- cubic C(111)/cubic AlAs(110): ML-r²SCAN+rVV10 (remark: this method failed a lab check) work of separation W$_{sep}$ 3.21 J/m2
- rock-salt LiH(100)/orthorhombic KCuO$_{2}$(010): ML-r²SCAN+rVV10 (remark: this method failed a lab check) work of separation W$_{sep}$ 0.17 J/m2